Surrogate-model predictions

ML-predicted r²SCAN+rVV10 run on rhombohedral CsGeI₃(112̄0) covered by hexagonal Zr(101̄1) (remark: this method failed a lab check: work of separation) finished: work of separation = 2.1 J/m2
ML-predicted r²SCAN+rVV10 run on orthorhombic Si₂N₂O(100) covered by hexagonal Pd₂Si(0001) (remark: this method failed a lab check: work of separation) finished: work of separation = 2.4 J/m2
ML-predicted r²SCAN+rVV10 run on tetragonal Pt₂Si(101) covered by hexagonal YSi₂(112̄0) finished: work of separation = 2.8 J/m2
ML-predicted r²SCAN+rVV10 run on monoclinic SrBi₂O₄(100) covered by monoclinic Ir₄Si₅(001) (remark: this method failed a lab check: work of separation) finished: work of separation = 1 J/m2
ML-predicted r²SCAN+rVV10 run on rhombohedral TlBiS₂(011̄2) covered by tetragonal Co₂B(101) (remark: this method failed a lab check: work of separation) finished: work of separation = 1.7 J/m2
ML-predicted r²SCAN+rVV10 run on CaTiO₃(001) with an Ir(001) overlayer (remark: this method failed a lab check: a work of adhesion's change between two substrates) finished: work of separation = 1.5 J/m2
ML-predicted r²SCAN+rVV10 run on cubic TiW(111) [bcc (111)] covered by cubic HfRu(110) finished: work of separation = 4 J/m2
ML-predicted r²SCAN+rVV10 run on monoclinic Pt₃Si(111̄) covered by tetragonal InBi(001) finished: work of separation = 1.4 J/m2
ML-predicted r²SCAN+rVV10 run on orthorhombic CaAg(010) covered by hexagonal Ta₂GaC(0001) finished: work of separation = 2.2 J/m2
ML-predicted r²SCAN+rVV10 run on Im-3m Li(111) on I4/mcm Zr2Si(101) finished: work of separation = 1.8 J/m2
ML-predicted r²SCAN+rVV10 run on tetragonal LaOCl(001) covered by cubic FeNi₃(100) (remark: this method failed a lab check: work of separation) finished: work of separation = 0.8 J/m2
ML-predicted r²SCAN+rVV10 run on hexagonal TaSi₂(0001) covered by TiSi₂(001) [Cmcm] finished: work of separation = 3.3 J/m2